Machine-learning estimates, not calculations

Im-3m Na(110) on P63/mmc MoTe2(0001) | surrogate r2SCAN+rVV10 (remark: this method failed a lab check: work of separation) | W_sep 0.6 J/m^2
Pb(111) deposited on YPO₄(100) | surrogate r2SCAN+rVV10 (remark: this method failed a lab check: a work of adhesion's change between two substrates) | W_sep 0.4 J/m^2
MoP(101̄0) (P6̄m2) on PdSi(101) (Pnma) | surrogate r2SCAN+rVV10 | W_sep 1.9 J/m^2
I4/mmm WSi2(110) on I4/mmm La2O2Te(103) | surrogate r2SCAN+rVV10 (remark: this method failed a lab check: work of separation) | W_sep 1.4 J/m^2